Learned estimates of DFT results for materials that may not exist:

We ran ML-HSE06 on a learned potential's paths on V_Ta migration in GdTaO₃ in P2₁ (ion charge: 3, path: the easiest) and found that its migration energy is 2.82 eV.

We ran ML-r2SCAN on a learned potential's paths on V_O migration in BiOsO₄ in Pnnm (ion charge: -2, path: the easiest) and found that its migration energy is 0.91 eV.

We ran ML-r2SCAN on a learned potential's paths on Ge migration by the vacancy mechanism in Be2GeON2 in P63mc (charge: 2, path: the easiest) and found that its migration energy is 2.21 eV.

When V_Co migration in L12 Co₃Pt (path: the easiest) is calculated with ML-r2SCAN on a learned potential's paths, the migration energy is 0.94 eV.

When Hg migration by the vacancy mechanism in Sr2NiHg3 in Pmm2 (path: the easiest) is calculated with ML-r2SCAN on a learned potential's paths, the migration energy is 0.65 eV.

We ran ML-r2SCAN+rVV10 on a learned potential's paths on Mg migration by the interstitial mechanism in Ba2MgSb2 in Ibam (charge: 2, path: the easiest) and found that its migration energy is 0.69 eV.

When oxygen interstitial migration in Ba₃Cr₂O₆ in I4/mmm (ion charge: -2, path: the easiest) is calculated with ML-r2SCAN on a learned potential's paths, the migration energy is 1.02 eV.

We ran ML-HSE06 on a learned potential's paths on thallium interstitial migration in Cr₂Tl₂O₇ in Fd3̄m (ion charge: 3, path: the easiest) and found that its migration energy is 0.61 eV.

We ran ML-r2SCAN on a learned potential's paths on Pd migration by the vacancy mechanism in Ba3SrPd2 in C2/m (path: the easiest) and found that its migration energy is 1.13 eV.

We ran ML-HSE06 on a learned potential's paths on V_Ba migration in ordered Ba₀.₅Sr₀.₅F₂ in P1 (ion charge: 2, path: the easiest) and found that its migration energy is 1.46 eV.

We ran ML-HSE06 on a learned potential's paths on V_Sb migration in Li₆Al₂Sb₂O₁₁ in R3 (ion charge: 2, path: the easiest) and found that its migration energy is 2.25 eV.

When selenium interstitial migration in Ta₆Se in P3̄1c (path: the easiest) is calculated with ML-r2SCAN on a learned potential's paths, the migration energy is 1.63 eV.

When V_Mg migration in magnesium metagermanate (MgGeO₃) in P2₁/c (ion charge: 2, path: the easiest) is calculated with ML-HSE06 on a learned potential's paths, the migration energy is 1.49 eV.

We ran ML-r2SCAN on a learned potential's paths on gallium interstitial migration in gallium phosphide (GaP) in P3̄m1 (ion charge: 3, path: the easiest) and found that its migration energy is 0.71 eV.

When V_O migration in lanthanum gallate (LaGaO₃) in Pnma (ion charge: -2, path: the easiest) is calculated with ML-r2SCAN on a learned potential's paths, the migration energy is 0.36 eV.

When Ba migration by the vacancy mechanism in Ba10Sc6Ga4C5O35 in P-1 (charge: 2, path: the easiest) is calculated with ML-r2SCAN on a learned potential's paths, the migration energy is 2.22 eV.